Estimated by a model fitted to DFT

At the surrogate r2SCAN+rVV10 level, Pm-3m ScPd3(100) on Fm-3m Rh(111) shows an interfacial work of separation of 4.35 J m⁻².
According to surrogate r2SCAN+rVV10, calcium selenide (100)/MgBe2N2(10-11) has an interfacial work of separation of 0.42 J m⁻².
At the surrogate r2SCAN+rVV10 level, ditantalum boride (101)/nickel oxide (100) (remark: this method failed a lab check: work of separation) shows an interfacial work of separation of 2.36 J m⁻².
According to surrogate r2SCAN+rVV10, HfRu(111)/boron suboxide (10-11) (remark: this method failed a lab check: work of separation) has an interfacial work of separation of 3.83 J m⁻².
According to surrogate r2SCAN+rVV10, LiPd(0001)/cubic germanium telluride (111) (remark: this method failed a lab check: work of separation) has an interfacial work of separation of 1.44 J m⁻².
According to surrogate r2SCAN+rVV10, YAg(111)/potassium chloride (100) (remark: this method failed a lab check: work of separation) has an interfacial work of separation of 0.58 J m⁻².
According to surrogate r2SCAN+rVV10, LuRh2(110)/trititanium aluminide (0001) has an interfacial work of separation of 4.83 J m⁻².
According to surrogate r2SCAN+rVV10, Bi4Se3(0001)/thorium(111) has an interfacial work of separation of 2.08 J m⁻².
According to surrogate r2SCAN+rVV10, Ni3Sn4(001)/lead telluride (110) (remark: this method failed a lab check: work of separation) has an interfacial work of separation of 0.9 J m⁻².
According to surrogate r2SCAN+rVV10, LaMg2(111)/diyttrium carbide (0001) has an interfacial work of separation of 1.87 J m⁻².
According to surrogate r2SCAN+rVV10, rhombohedral lanthanum aluminate (11-20)/potassium auride oxide (110) has an interfacial work of separation of 0.65 J m⁻².
According to surrogate r2SCAN+rVV10, I4/mmm In(101) on F-43m BP(110) (remark: this method failed a lab check: work of separation) has an interfacial work of separation of 1.27 J m⁻².